Estimates for ideal, clean interfaces

| formula | theory | remark | work of separation [J/m^2] |
|---|---|---|---|
| RhTe(10-10) (P63/mmc)/Ge(111) (Fd-3m) | surrogate r2SCAN+rVV10 | this method failed a lab check: work of separation | 1.17 |
| Ru(10-10) (P63/mmc)/PdGe(101) (Pnma) | surrogate r2SCAN+rVV10 | - | 3.91 |
| TiTe2(0001) (P-3m1)/PtSe2(0001) (P-3m1) | surrogate r2SCAN+rVV10 | - | 0.38 |
| Be2C(111) (Fm-3m)/ZnSiAs2(110) (I-42d) | surrogate r2SCAN+rVV10 | - | 0.54 |
| Pm(0001) (P63/mmc)/BaPd(010) (Cmcm) | surrogate r2SCAN+rVV10 | - | 1.32 |
| Cu2GeTe3(010) (Imm2)/SnSe(010) (Cmcm) | surrogate r2SCAN+rVV10 | this method failed a lab check: work of separation | 0.37 |
| Lu(0001) (P63/mmc)/LaS(100) (Fm-3m) | surrogate r2SCAN+rVV10 | - | 1.59 |
| Nb6C5(11-1) (C2/m)/ErSb(100) (Fm-3m) | surrogate r2SCAN+rVV10 | - | 2.02 |